## Cs4SiHfBi4 (Pnma, no. 62)
ML-DD-r²SCANH with spin-orbit coupling results
DD-r2SCANH minimum direct gap minus fundamental gap: 0.046 eV

## BiAsS3 (P2_1/m, no. 11)
ML-DD-r²SCANH with spin-orbit coupling results
DD-r2SCANH minimum direct gap minus fundamental gap: 0.138 eV

## CsTlSrO3 (Cmcm, no. 63)
ML-DD-r²SCANH with spin-orbit coupling results
DD-r2SCANH minimum direct gap minus fundamental gap: 0.054 eV

## Fr4TeF2 (Cmmm, no. 65)
ML-DD-r²SCANH with spin-orbit coupling results
DD-r2SCANH minimum direct gap minus fundamental gap: 0.111 eV

## Zn2CdSiHgO6 (P2_1, no. 4)
ML-DD-r²SCANH with spin-orbit coupling results
DD-r2SCANH minimum direct gap minus fundamental gap: 0.068 eV

## BaLaHO2 (P2_12_12_1, no. 19)
ML-DD-r²SCANH with spin-orbit coupling results
DD-r2SCANH minimum direct gap minus fundamental gap: 0.041 eV

## Sc3V3GeO14 (P3m1, no. 156)
ML-DD-r²SCANH results
DD-r2SCANH minimum direct gap minus fundamental gap: 0.024 eV

## Ca6In3PO13 (C2/c, no. 15)
ML-DD-r²SCANH with spin-orbit coupling results
DD-r2SCANH minimum direct gap minus fundamental gap: 0.028 eV

## Li2Ho2VGe2Te8 (P3m1, no. 156)
ML-DD-r²SCANH with spin-orbit coupling results
remark: 4f levels left out
DD-r2SCANH minimum direct gap minus fundamental gap: 0.110 eV

## Ti3WN6 (Cmc2_1, no. 36)
ML-DD-r²SCANH with spin-orbit coupling results
DD-r2SCANH minimum direct gap minus fundamental gap: 0.231 eV

## Ca7Mn3ZnO11 (Pnma, no. 62)
ML-DD-r²SCANH with spin-orbit coupling results
DD-r2SCANH minimum direct gap minus fundamental gap: 0.029 eV

## TmAgS2 (Pnma, no. 62)
ML-DD-r²SCANH results
remark: 4f levels left out
DD-r2SCANH minimum direct gap minus fundamental gap: 0.137 eV

## Ti4SnTe10 (P-1, no. 2)
ML-DD-r²SCANH with spin-orbit coupling results
DD-r2SCANH minimum direct gap minus fundamental gap: 0.105 eV

## SrMg2As2 (P-3m1, no. 164)
ML-DD-r²SCANH with spin-orbit coupling results
DD-r2SCANH minimum direct gap minus fundamental gap: 0.514 eV

## NdVO4 (C2/c)
ML-DD-r²SCANH results
remark: 4f levels left out
DD-r2SCANH minimum direct gap minus fundamental gap: 0.051 eV

## Ag2ZnBi2S5 (I-42d, no. 122)
ML-DD-r²SCANH with spin-orbit coupling results
DD-r2SCANH minimum direct gap minus fundamental gap: 0.071 eV

## RbSbO3 (R3m, no. 160)
ML-DD-r²SCANH with spin-orbit coupling results
DD-r2SCANH minimum direct gap minus fundamental gap: 0.206 eV

## TlGd3O3(OH)5F (Pmn2_1, no. 31)
ML-DD-r²SCANH with spin-orbit coupling results
DD-r2SCANH minimum direct gap minus fundamental gap: 0.016 eV

## Li2In2Si9Te16Se6 (P4_2/m, no. 84)
ML-DD-r²SCANH with spin-orbit coupling results
DD-r2SCANH minimum direct gap minus fundamental gap: 0.038 eV

## SnGe12Pb3S16 (Pm, no. 6)
ML-DD-r²SCANH with spin-orbit coupling results
DD-r2SCANH minimum direct gap minus fundamental gap: 0.176 eV

## Li2MgSnSe4 (P2_12_12_1, no. 19)
ML-DD-r²SCANH with spin-orbit coupling results
DD-r2SCANH minimum direct gap minus fundamental gap: 0.000 eV

## Rb4GaAlP4 (Pnma, no. 62)
ML-DD-r²SCANH with spin-orbit coupling results
DD-r2SCANH minimum direct gap minus fundamental gap: 0.044 eV

## FrYZnTe3 (Cmcm, no. 63)
ML-DD-r²SCANH with spin-orbit coupling results
DD-r2SCANH minimum direct gap minus fundamental gap: 0.023 eV

## CsIn4As3Se2 (P4_2/mmc, no. 131)
ML-DD-r²SCANH with spin-orbit coupling results
DD-r2SCANH minimum direct gap minus fundamental gap: 0.001 eV